Approximate values from a learned model (not calculations)

| Compound | Theory | Mass density [g cm⁻³] |
|---|---|---|
| melt-quenched amorphous Ge–Ti–Ta–O (15.9 at.% Ge, 11.7 at.% Ti, 4.9 at.% Ta and 67.5 at.% O) | an ML model of a learned potential | 4.2 |
| melt-quenched amorphous La–Si–O–N (20.1 at.% La, 19.3 at.% Si, 44.2 at.% O and 16.4 at.% N) | an ML model of a learned potential | 4.9 |
| amorphous As25Ge10Te47Se18 | an ML model of a learned potential | 5.0 |
| amorphous As21Ga15Te64 | an ML model of a learned potential | 5.3 |